Machine-learning estimates.

## MgCo2Mo6Cl30 [R-3m]
ML-r2SCAN+U+rVV10 results
elastic stiffness C33: 29 GPa

## bismuth selenide iodide (BiSeI) [Pnma]
ML-r2SCAN+rVV10 results
elastic stiffness C33: 30 GPa

## LiEuVF6 [C2/c]
ML-r2SCAN+U results
elastic stiffness C33: 104 GPa

## RuGe [P6/mmm]
ML-DFT-r2SCAN results
elastic stiffness C33: 343 GPa

## PbTe2O6 [P-31m]
ML-DFT-r2SCAN results
elastic stiffness C33: 68 GPa

## Rb6Ta3IrI18 [Cc]
ML-r2SCAN+U+rVV10 results
elastic stiffness C33: 21 GPa

## Y12Ho2Al9Si3Ir4 [P-6m2]
ML-DFT-r2SCAN results
elastic stiffness C33: 142 GPa

## Y3MnFe4 [P4/mmm]
ML-DFT-r2SCAN results
elastic stiffness C33: 113 GPa